Predictions of a model fitted to DFT for known or invented materials (not first-principles results):

ML-r2SCAN with hybrid band edges predicts that the a-Al0.5Pr0.5O1.29N0.14/Si heterojunction (remark: a learned potential made the glass; this method failed a lab check; 4f levels left out) has a conduction band offset (CBO, the insulator minus the semiconductor) of 1.7 eV.

ML-r2SCAN with hybrid band edges predicts that the a-Al0.9Ta0.1O1.16N0.29/1L-MoS2 heterojunction (remark: a learned potential made the glass; this method failed a lab check) has a conduction band offset (CBO, the insulator minus the semiconductor) of 2.0 eV.

ML-r2SCAN with hybrid band edges gives amorphous Nb0.7Ti0.3O2.35 on Ge (remark: a learned potential made the glass; this method failed a lab check) a conduction band offset (CBO, the insulator minus the semiconductor) of 1.1 eV.

ML-r2SCAN with hybrid band edges gives the a-Sc0.5Y0.5O1.09N0.27/GaN heterojunction (remark: a learned potential made the glass; this method failed a lab check) a conduction band offset (CBO, the insulator minus the semiconductor) of 1.2 eV.

ML-r2SCAN with hybrid band edges gives the a-Ho0.7B0.3O1.09N0.27/InGaP2 heterojunction (remark: a learned potential made the glass; this method failed a lab check; 4f levels left out) a conduction band offset (CBO, the insulator minus the semiconductor) of 1.9 eV.

ML-r2SCAN with hybrid band edges predicts that the a-B0.7Ge0.3O1.65/InSb heterojunction (remark: a learned potential made the glass; this method failed a lab check) has a conduction band offset (CBO, the insulator minus the semiconductor) of 4.0 eV.

ML-r2SCAN with hybrid band edges predicts that the a-La0.7Y0.3O1.5/4H-SiC heterojunction (remark: a learned potential made the glass; this method failed a lab check) has a conduction band offset (CBO, the insulator minus the semiconductor) of 0.0 eV.

ML-r2SCAN with hybrid band edges predicts that the a-Zr0.8Ce0.2O2/InAs heterojunction (remark: a learned potential made the glass; this method failed a lab check) has a conduction band offset (CBO, the insulator minus the semiconductor) of 2.5 eV.

ML-r2SCAN with hybrid band edges gives amorphous Hf0.5Si0.5O1.45N0.36 on Si (remark: a learned potential made the glass; this method failed a lab check) a conduction band offset (CBO, the insulator minus the semiconductor) of 1.6 eV.

ML-r2SCAN with hybrid band edges gives amorphous Sn0.9Zr0.1O2 on Si (remark: a learned potential made the glass; this method failed a lab check) a conduction band offset (CBO, the insulator minus the semiconductor) of -1.2 eV.

ML-r2SCAN with hybrid band edges predicts that the a-Ge0.7Sc0.3O1.13N0.48/Si3Ge heterojunction (remark: a learned potential made the glass; this method failed a lab check) has a conduction band offset (CBO, the insulator minus the semiconductor) of 0.9 eV.

ML-r2SCAN with hybrid band edges predicts that the a-Zr0.8Ta0.2O2.1/Si heterojunction (remark: a learned potential made the glass; this method failed a lab check) has a conduction band offset (CBO, the insulator minus the semiconductor) of 1.0 eV.

ML-r2SCAN with hybrid band edges gives amorphous Ba0.7Si0.3O1.3 on monolayer WS2 (remark: a learned potential made the glass; this method failed a lab check) a conduction band offset (CBO, the insulator minus the semiconductor) of 3.2 eV.

ML-r2SCAN with hybrid band edges predicts that amorphous Be0.9Ba0.1O0.86N0.1 on 4H-SiC (remark: a learned potential made the glass; this method failed a lab check) has a conduction band offset (CBO, the insulator minus the semiconductor) of 1.5 eV.

ML-r2SCAN with hybrid band edges gives the a-Zr0.9As0.1O2.05/Ge heterojunction (remark: a learned potential made the glass; this method failed a lab check) a conduction band offset (CBO, the insulator minus the semiconductor) of 2.1 eV.

ML-r2SCAN with hybrid band edges gives the a-Ti0.8Al0.2O1.9/Ge heterojunction (remark: a learned potential made the glass; this method failed a lab check) a conduction band offset (CBO, the insulator minus the semiconductor) of 1.2 eV.

ML-r2SCAN with hybrid band edges predicts that amorphous Ti0.6Zr0.4O2 on 4H-SiC (remark: a learned potential made the glass; this method failed a lab check) has a conduction band offset (CBO, the insulator minus the semiconductor) of -0.3 eV.

ML-r2SCAN with hybrid band edges predicts that amorphous Ga0.8Al0.2O1.5 on monolayer WS2 (remark: a learned potential made the glass; this method failed a lab check) has a conduction band offset (CBO, the insulator minus the semiconductor) of 0.0 eV.

ML-r2SCAN with hybrid band edges predicts that amorphous Si0.7Mg0.3O1.7 on InGaAs2 (remark: a learned potential made the glass; this method failed a lab check) has a conduction band offset (CBO, the insulator minus the semiconductor) of 4.1 eV.

ML-r2SCAN with hybrid band edges gives the a-Nb2O5/InP heterojunction (remark: a learned potential made the glass; this method failed a lab check) a conduction band offset (CBO, the insulator minus the semiconductor) of 1.2 eV.

ML-r2SCAN with hybrid band edges predicts that the a-Sn0.6Sb0.4O2.2/InP heterojunction (remark: a learned potential made the glass; this method failed a lab check) has a conduction band offset (CBO, the insulator minus the semiconductor) of -0.5 eV.

ML-r2SCAN with hybrid band edges predicts that the a-Si0.9Mg0.1O1.16N0.5/Si heterojunction (remark: a learned potential made the glass; this method failed a lab check) has a conduction band offset (CBO, the insulator minus the semiconductor) of 2.4 eV.

ML-r2SCAN with hybrid band edges gives the a-SiO1.71N0.19/GaSb heterojunction (remark: a learned potential made the glass; this method failed a lab check) a conduction band offset (CBO, the insulator minus the semiconductor) of 3.8 eV.

ML-r2SCAN with hybrid band edges gives the a-Ti0.7Be0.3O1.7/1L-MoS2 heterojunction (remark: a learned potential made the glass; this method failed a lab check) a conduction band offset (CBO, the insulator minus the semiconductor) of 0.8 eV.

ML-r2SCAN with hybrid band edges predicts that amorphous B0.6Hf0.4O1.7 on AlGaAs2 (remark: a learned potential made the glass; this method failed a lab check) has a conduction band offset (CBO, the insulator minus the semiconductor) of 2.0 eV.

ML-r2SCAN with hybrid band edges predicts that the a-Pr2Sn2S7/GaN heterojunction (remark: a learned potential made the glass; this method failed a lab check; 4f levels left out) has a conduction band offset (CBO, the insulator minus the semiconductor) of 0.5 eV.

ML-r2SCAN with hybrid band edges predicts that the a-Hf0.9Al0.1O1.19N0.51/GaSb heterojunction (remark: a learned potential made the glass; this method failed a lab check) has a conduction band offset (CBO, the insulator minus the semiconductor) of 1.7 eV.

ML-r2SCAN with hybrid band edges gives the a-SiTe1.45N0.36/1L-WS2 heterojunction (remark: a learned potential made the glass; this method failed a lab check) a conduction band offset (CBO, the insulator minus the semiconductor) of 1.0 eV.

ML-r2SCAN with hybrid band edges gives the a-Hf0.7Sn0.3O1.71N0.19/1L-MoS2 heterojunction (remark: a learned potential made the glass; this method failed a lab check) a conduction band offset (CBO, the insulator minus the semiconductor) of 1.1 eV.

ML-r2SCAN with hybrid band edges predicts that the a-Hf0.5Y0.5O1.5N0.17/4H-SiC heterojunction (remark: a learned potential made the glass; this method failed a lab check) has a conduction band offset (CBO, the insulator minus the semiconductor) of 0.4 eV.

ML-r2SCAN with hybrid band edges gives the a-Sc0.6Si0.4O1.46N0.16/AlGaAs2 heterojunction (remark: a learned potential made the glass; this method failed a lab check) a conduction band offset (CBO, the insulator minus the semiconductor) of 1.7 eV.

ML-r2SCAN with hybrid band edges predicts that the a-Nd0.6Zr0.4O1.7/4H-SiC heterojunction (remark: a learned potential made the glass; this method failed a lab check; 4f levels left out) has a conduction band offset (CBO, the insulator minus the semiconductor) of 0.2 eV.